cubic Ag(100) on cubic SrF2(110) by ML-r²SCAN+rVV10 with HSE06 band edges (remark: this method failed a lab check) => hole injection barrier 5.47 eV
Hf4RhIr2 (R-3m) by ML-r²SCAN => ⟨ε2^inter⟩ (800–2500 nm) 25.3
Ba2GeSe4 (P21) by ML-r²SCAN and HSE06 => 13 component of the elastic stiffness tensor in Voigt notation 22 GPa
Ca2NiSO6 (C2/m), (100) surface by ML-r²SCAN+U => filled surface-state level above Ev 0.350 eV
ErHfAl2Sn4 (Im-3m) by ML-r²SCAN => N(EF) 0.417 per eV per atom
Nb2AuRe (R3m) by ML-r²SCAN => fraction of incident sunlight absorbed by an opaque specimen 37.1 %
Sr2Pd6Ag3 (P-62m) by ML-r²SCAN => average acoustic velocity 2.15 km s⁻¹
CuFe3Cr8Te16 (P-4m2) by ML-r²SCAN => ρ0λ along the best axis 69 ×10⁻¹⁶ Ω m²
CdMgS (62.5% Cd)/CdSSe (31.25% Se) heterojunction grown on GaAs(001) by ML-HSE06 with spin–orbit coupling => predicted bandgap of Cd0.625Mg0.375S 2.76 eV
Ba2ZnSe3 (Pnma) by ML-r²SCAN+rVV10 => tensile modulus 61 GPa
Fm-3m MgSe(100) on F-43m ZnS(111)A by ML-r²SCAN+rVV10 => shortest interatomic distance across the interface 2.54 angstrom
K6HfMg15Sn2O24 (P1) by ML-r²SCAN+rVV10 => energy separation between the two highest valence bands 0.015 eV
Ba3NbP3 (P21/c) by ML-r²SCAN+rVV10 => formation energy with SOC -1.16 eV/atom
HfCu6Pd4N (Cm) by ML-r²SCAN => R at λ = 633 nm 56.1 %
Hf3AlCo2Pd9Pt4 (Cmmm) by ML-r²SCAN => imaginary dielectric function ε2 (interband only) at 1.25 eV 30.3
Ba2Au3SnSb4 (P-4m2) by ML-r²SCAN+rVV10 => D_calc 8.84 g/cc